Estimated by a model fitted to DFT

compound & functional & remark & work of interfacial separation [J m-2] \\
\hline
Pm-3m Fe4N(100) on P4/nmm PbClF(001) & estimated r2SCAN+rVV10 & this method failed a lab check: work of separation & 0.97 \\
SiTe$_2$(0001) grown on PtCoO$_2$(01-12) & estimated r2SCAN+rVV10 & - & 0.97 \\